These calculated values have been blurred a little, so none is exact

With approximate HSE06, we obtain for interstitial H next to interstitial O in HfZrO4 in Pc (an ordered alloy) a double donor level (2+/+) above E_v of 0.93 eV.
Calculations on a pair made of a substitutional Ti impurity at the Hf site and a substitutional Si impurity at the Hf site in monoclinic HfO2 with approximate HSE06 yield a donor level (+/0) above E_v of 0.85 eV.